amorphous Sr56Al32Ta12 oxide; an ML model of a learned potential; density: 4.51 g/cm³
amorphous Al44Y25Sc17Si14 oxide; an ML model of a learned potential; density: 3.64 g/cm³
germanium-arsenic-sulfur glass (16 at.% Ge, 11 at.% As and 73 at.% S); an ML model of a learned potential; density: 2.44 g/cm³
amorphous Si70Y26Ti4 oxide; an ML model of a learned potential; density: 2.98 g/cm³